Learned estimates of DFT results (not first-principles results).

[ML-r²SCAN] Sb (P63/mmc, no. 194), dilute Pt impurity: heat of solution from its element = 0.03 eV
[ML-r²SCAN+rVV10] yttrium(0001)/rock salt-structured lithium chloride (001) (remark: this method failed a lab check): work of separation = 0.46 J/m²